## monoclinic SrScC in C2/m
ML-DFT (r2SCAN) results
cohesive energy of the solid: 4.8 eV/atom

## orthorhombic Sc5ZrPt6 in Immm
ML-DFT (r2SCAN) results
cohesive energy of the solid: 6.3 eV/atom

## orthorhombic ScCo6Mg5 in Cmmm
ML-DFT (r2SCAN) results
cohesive energy of the solid: 3.3 eV/atom

## AcMn2Al9Co2Pt in P4/nmm
ML-DFT (r2SCAN) results
cohesive energy of the solid: 4.3 eV/atom